Surrogate-model predictions

polar orthorhombic HfO2, first-neighbour pair formed by Ta at a site normally held by Hf and one Sn atom in place of a host Hf atom | surrogate HSE06 | complex binding energy for total charge -2: 0.23 eV